## crystalline Tc on amorphous HfO2 with 7 O/nm² between them
ML-r²SCAN results
remark: a learned potential made the glass
unrelaxed work of separation: 2.2 J/m²